Learned estimates of DFT results for possibly hypothetical materials (not first-principles results).

We ran ML-r²SCAN+rVV10 with HSE06 band edges on the CoSi<sub>2</sub> (110)/1L-WS<sub>2</sub> junction (remark: this method failed a lab check) and found that its electron barrier height is 0.79 eV.